Learned estimates of DFT results for real and hypothetical materials (not first-principles results):

With ML-r2SCAN, we obtain for Cs$_3$SbO$_4$ [#15] a phonon free energy at 1000 K of -412 meV per atom.
Calculations on K$_2$SnSe$_3$ [#12] with ML-r2SCAN+rVV10 yield a phonon free energy at 1000 K of -497 meV per atom.
Calculations on PbYO$_2$Cl [#63] with ML-r2SCAN yield a phonon free energy at 1000 K of -347 meV per atom.
With ML-r2SCAN, we obtain for Fr$_2$CaH$_4$ [#139] a phonon free energy at 1000 K of -264 meV per atom.
Calculations on Ti$_3$Al$_3$Cr$_3$Ir$_7$ [#35] with ML-r2SCAN yield a phonon free energy at 1000 K of -337 meV per atom.
Calculations on Li$_2$Pd [#191] with ML-r2SCAN yield a phonon free energy at 1000 K of -317 meV per atom.
With ML-r2SCAN+rVV10, we obtain for CsRbBeF4 [P21/m] a phonon free energy at 1000 K of -348 meV per atom.
With ML-r2SCAN, we obtain for CaNiNpS$_3$ [#63] a phonon free energy at 1000 K of -372 meV per atom.
With ML-r2SCAN, we obtain for Y3AgAl2 [P4/mmm] a phonon free energy at 1000 K of -428 meV per atom.
With ML-r2SCAN+U+rVV10, we obtain for KAgFeCl5 [C2/c] a phonon free energy at 1000 K of -472 meV per atom.
With ML-r2SCAN+rVV10, we obtain for manganese ditelluride [#205] a phonon free energy at 1000 K of -495 meV per atom.
With ML-r2SCAN+U, we obtain for Pb$_6$ScCr(BO$_3$)$_6$ [#148] a phonon free energy at 1000 K of -206 meV per atom.
Calculations on Sr2Ag2SbP [P-6m2] with ML-r2SCAN+rVV10 yield a phonon free energy at 1000 K of -491 meV per atom.
Calculations on V7Si4Se18 [C2/m] with ML-r2SCAN+rVV10 yield a phonon free energy at 1000 K of -365 meV per atom.
With ML-r2SCAN+U, we obtain for CaMg3Cr24W4Se48 [P-1] a phonon free energy at 1000 K of -389 meV per atom.
With ML-r2SCAN, we obtain for TcFeP [#62] a phonon free energy at 1000 K of -256 meV per atom.
With ML-r2SCAN+U, we obtain for SrMnGe$_4$O$_{10}$ [#80] a phonon free energy at 1000 K of -210 meV per atom.
Calculations on La$_5$O$_2$NS$_4$ [#12] with ML-r2SCAN yield a phonon free energy at 1000 K of -347 meV per atom.
Calculations on ordered CdTe$_{0.8}$Se$_{0.2}$ [#156] with ML-r2SCAN+rVV10 yield a phonon free energy at 1000 K of -542 meV per atom.
Calculations on LaRuAs$_2$ [#11] with ML-r2SCAN yield a phonon free energy at 1000 K of -416 meV per atom.
With ML-r2SCAN, we obtain for Ga$_2$As$_3$Ru$_4$Rh$_6$ [#38] a phonon free energy at 1000 K of -377 meV per atom.
Calculations on SrMnCoF$_6$ [#163] with ML-r2SCAN+U yield a phonon free energy at 1000 K of -320 meV per atom.
With ML-r2SCAN, we obtain for KAlSe$_2$ [#92] a phonon free energy at 1000 K of -426 meV per atom.
With ML-r2SCAN+U, we obtain for MnAuO$_4$ [#174] a phonon free energy at 1000 K of -214 meV per atom.